a-Te0.5Zr0.5O2 by ML-r2SCAN+rVV10 (remark: a learned potential made the glass) => mean bond length 2.061 Å
Sr3Ga3AsTi2O14 in P321, at T = 300 K by ML-r2SCAN => four phonon percent of heat carrying phonons scattering 16.9
K3Ca2TcO6 in P-1 by ML-r2SCAN => hole density of states mass 9.8 m_e
Ge–In0.375Al0.25Ga0.375As0.5625P0.4375 heterointerface, coherently strained to (110)-oriented GaAs by ML-HSE06 with spin–orbit coupling => estimated first layer's gap 0.70 eV